Predictions of a model fitted to DFT for known or invented materials

TaFe2Ga2 (#127)
functional: ML-r²SCAN
reflectance (650 nm): 53.4 %

Sn2InS (R-3m)
functional: ML-r²SCAN
reflectance (650 nm): 65.9 %

SnVRh6 (#123)
functional: ML-r²SCAN
reflectance (650 nm): 72.5 %

Sc8Ir2Ga (#71)
functional: ML-r²SCAN
reflectance (650 nm): 51.6 %

Co3O12In (#123)
functional: ML-r²SCAN
reflectance (650 nm): 32.4 %

GaCo5 (#123)
functional: ML-r²SCAN
reflectance (650 nm): 61.9 %

HfSc2IrAg2Al3 (Amm2)
functional: ML-r²SCAN
reflectance (650 nm): 53.5 %

VPd2Zn (#123)
functional: ML-r²SCAN
reflectance (650 nm): 59.5 %